Task: estimate the ML model of a dielectric-dependent hybrid+SOC result for the Ba0.5Sr0.5HfO3–PbHf0.5Ti0.5O3 heterointerface (substrate: LaSc0.25In0.75O3(001)) (remark: this method failed a lab check).
Answer: CBO (PbHf0.5Ti0.5O3 relative to Ba0.5Sr0.5HfO3) -1.55 eV